Learned estimates of DFT results for real and hypothetical materials (not calculations).

In$_{0.3125}$Al$_{0.6875}$As$_{0.5}$P$_{0.5}$/Ge heterostructure on Si(001) by ML-HSE06 + SOC (remark: this method failed a lab check) → conduction-band offset (Ge minus In$_{0.3125}$Al$_{0.6875}$As$_{0.5}$P$_{0.5}$) 0.20 eV
Ga$_{0.375}$In$_{0.625}$As/ZnTe$_{0.75}$Se$_{0.25}$ heterostructure on GaAs(001) by ML-HSE06 + SOC (remark: this method failed a lab check) → conduction-band offset (ZnSe$_{0.25}$Te$_{0.75}$ minus In$_{0.625}$Ga$_{0.375}$As) 1.03 eV
Al$_{0.75}$In$_{0.25}$N/Ga$_{0.5}$Al$_{0.5}$N heterostructure on Mg$_{0.1875}$Zn$_{0.8125}$O(10$\bar{1}$0) by ML-HSE06 + SOC (remark: this method failed a lab check) → conduction-band offset (Al$_{0.5}$Ga$_{0.5}$N minus In$_{0.25}$Al$_{0.75}$N) 0.39 eV
AlP$_{0.25}$As$_{0.75}$/Ga$_{0.125}$Al$_{0.875}$P heterostructure on In$_{0.25}$Ga$_{0.75}$P(001) by ML-HSE06 + SOC (remark: this method failed a lab check) → conduction-band offset (Al$_{0.875}$Ga$_{0.125}$P minus AlAs$_{0.75}$P$_{0.25}$) -0.16 eV
Al0.5Ga0.5As0.0625Sb0.9375/In0.1875Ga0.8125As0.875P0.125 on GaAs(001) by ML-HSE06 + SOC (remark: this method failed a lab check) → conduction-band offset (In$_{0.1875}$Ga$_{0.8125}$As$_{0.875}$P$_{0.125}$ minus Al$_{0.5}$Ga$_{0.5}$As$_{0.0625}$Sb$_{0.9375}$) -0.19 eV
GaAs/Cd$_{0.625}$Mg$_{0.375}$S heterostructure on GaAs(110) by ML-HSE06 + SOC (remark: this method failed a lab check) → conduction-band offset (Mg$_{0.375}$Cd$_{0.625}$S minus GaAs) -0.21 eV
Ga$_{0.4375}$Al$_{0.5625}$Sb/In$_{0.75}$Al$_{0.25}$As$_{0.75}$Sb$_{0.25}$ heterostructure on Al$_{0.875}$Ga$_{0.125}$Sb(110) by ML-HSE06 + SOC (remark: this method failed a lab check) → conduction-band offset (In$_{0.75}$Al$_{0.25}$As$_{0.75}$Sb$_{0.25}$ minus Al$_{0.5625}$Ga$_{0.4375}$Sb) -1.06 eV
In$_{0.0625}$Ga$_{0.9375}$P$_{0.9375}$Sb$_{0.0625}$/Al$_{0.625}$Ga$_{0.375}$As$_{0.5625}$Sb$_{0.4375}$ heterostructure on GaAs(001) by ML-HSE06 + SOC (remark: this method failed a lab check) → conduction-band offset (Al$_{0.625}$Ga$_{0.375}$As$_{0.5625}$Sb$_{0.4375}$ minus In$_{0.0625}$Ga$_{0.9375}$P$_{0.9375}$Sb$_{0.0625}$) 0.08 eV